# Machine-learning estimates for known or invented materials (not simulated directly)

With ML-r²SCAN, we obtain for LiK2PO4 (Cmc2_1) a static dielectric constant ε0 of 7. Calculations on BaSrTa2O7 (Immm) with ML-r²SCAN yield a static dielectric constant ε0 of 48. Calculations on Ba2Cu2AmNbO8 (P312) with ML-r2SCAN+U, with HSE06's ε∞ yield a static dielectric constant ε0 of 25. Calculations on Cd2Sn2SbAs3 (C2) with ML-r2SCAN and r2SCAN+rVV10 yield a static dielectric constant ε0 of 18. Calculations on NiBa2F6 (I4/mmm) with ML-r²SCAN yield a static dielectric constant ε0 of 12. With ML-r²SCAN, we obtain for CrSi6AsSe9S6 (Pc) a static dielectric constant ε0 of 6.2. With ML-PBEsol+U, we obtain for V2Sr3O7 (I4/mmm) a static dielectric constant ε0 of 54. Calculations on OsTaLiSi (F-43m) with ML-r²SCAN yield a static dielectric constant ε0 of 34. With ML-r2SCAN+U, with HSE06's ε∞, we obtain for Ta8Fe3MnO24 (P2) a static dielectric constant ε0 of 22. Calculations on Ca3Y2Sb4 (Pnma) with ML-r²SCAN yield a static dielectric constant ε0 of 23. Calculations on InKTe2 (I4/mcm) with ML-r2SCAN+rVV10 yield a static dielectric constant ε0 of 11. With ML-r2SCAN and r2SCAN+rVV10, we obtain for Y7La9TeO34 (P3m1) a static dielectric constant ε0 of 17. Calculations on SnZnSiO5 (Pnna) with ML-PBE0 yield a static dielectric constant ε0 of 9. Calculations on TbRbSe2 (R-3m) with ML-r2SCAN and r2SCAN+rVV10 yield a static dielectric constant ε0 of 11. Calculations on BeH3C5F3 (Pna2_1) with ML-r2SCAN and r2SCAN+rVV10 yield a static dielectric constant ε0 of 3.6. With ML-r²SCAN, we obtain for Zn2NdLaAs2O2 (P4mm) a static dielectric constant ε0 of 24. With ML-r2SCAN+U, we obtain for Ni3Zn2O8 (C2/m) a static dielectric constant ε0 of 14. With ML-r2SCAN and r2SCAN+rVV10, we obtain for Hg3Cd4Se4S3 (I-4m2) a static dielectric constant ε0 of 15. With ML-r²SCAN, we obtain for ScBiO3 (Pnma) a static dielectric constant ε0 of 55. Calculations on Cu14Ti2Ta2O15 (Cmmm) with ML-r2SCAN and HSE06 yield a static dielectric constant ε0 of 13. Calculations on TaK2AsO6 (Fm-3m) with ML-r2SCANh yield a static dielectric constant ε0 of 25. With ML-r²SCAN, we obtain for ZrCa4N4 (P-1) a static dielectric constant ε0 of 15. With ML-r²SCAN, we obtain for HgZn2Se3 (P2/m) a static dielectric constant ε0 of 14. With ML-r²SCAN, we obtain for K2CaP4O12 (I-4) a static dielectric constant ε0 of 6.4.